Estimates, from a fitted model

Columns: ML-estimated lattice parameter c [Angstrom]; ML-estimated Hill shear modulus [GPa]
YbSb4Mo6 (P-6m2) is 4.98, 71
ScGeB3 (R-3) is 12.8, 100
SmPd2As2 (P4/nmm) is 9.2, 39
Ga67Cu2.77Ti30.23 (I4/mmm) is 8.2, 71
RbAgP2 (P4/mmm) is 12.5, 13
YH4C2 (I41/amd) is 8.8, 21
CaCsP (P4/nmm) is 8.9, 13
BaFe0.12Ni1.88As2 (I4/mmm) is 13.4, 30
Mo3Os2 (P63/mmc) is 9.4, 130
AuLiTe (P63/mmc) is 7.0, 15
CePd9Ge4 (I4/mcm) is 6.8, 39
CaNi4In2 (I4/mcm) is 6.8, 41
Ba4Co2I5S4 (I4/m) is 9.3, 14
Nd0.02La0.98In7Pt2 (I4/mmm) is 18.6, 31
Rb3VAg6O7 (R3) is 8.9, 13
Ti0.94Y0.06VGeC (P63/mmc) is 15.4, 110